orthorhombic ThAuKTe3 (space group Cmcm) by ML-HSE -> predicted minimum vertical band gap in the presence of SOC 1.49 eV